# A fitted model's guesses for materials that may not exist (not calculations)

ML-r2SCAN gives C7Er2Hf4LuMo (space group Immm) a ρ(300 K) of 46 μΩ·cm.
ML-PBEsol + SOC gives C3Ni6Pt5Si8 (space group P2) a ρ(300 K) of 50 μΩ·cm.
ML-r2SCAN predicts that NaO2 (space group Immm) has a ρ(300 K) of 55 μΩ·cm.
ML-PBEsol predicts that Fe6ZnGe (space group P4/mmm) has a ρ(300 K) of 18 μΩ·cm.